Bi3SbO7 (C2221), (010) surface, from the bulk band edges
functional: ML-r²SCAN
ionisation energy: 5.13 eV

ZnS(001) covered by ZrC
functional: ML-r²SCAN
interface energy: -0.17 J m-2